ML-r2SCAN+rVV10 predicts that amorphous Ge43Sb32Te25 (remark: a learned potential made the glass) has an elastic modulus of 38 GPa.
ML-r2SCAN+rVV10 gives amorphous Hf63Te37 oxide (remark: a learned potential made the glass) an elastic modulus of 89 GPa.
ML-r2SCAN+rVV10 predicts that (Al2O3)0.351(MgO)0.446(SiO2)0.203 glass (remark: a learned potential made the glass) has an elastic modulus of 125 GPa.
ML-r2SCAN+rVV10 gives Si38N58O4 glass (at.%, ρ = 2.488 g/cm³) (remark: a learned potential made the glass) an elastic modulus of 233 GPa.
ML-r2SCAN+rVV10 predicts that Si64C36 glass (ρ = 3.125 g/cm³) (remark: a learned potential made the glass) has an elastic modulus of 265 GPa.
ML-r2SCAN+rVV10 predicts that amorphous B57Ti21P15Ta7 oxide (remark: a learned potential made the glass) has an elastic modulus of 52 GPa.
ML-r2SCAN+rVV10 gives SiO2–B2O3–Al2O3–Y2O3 glass (91.3 mol% SiO2, 4.9 mol% B2O3, 2.2 mol% Al2O3, 1.6 mol% Y2O3) (remark: a learned potential made the glass) an elastic modulus of 63 GPa.
ML-r2SCAN+rVV10 gives amorphous Sr72P14Al14 oxide (remark: a learned potential made the glass) an elastic modulus of 59 GPa.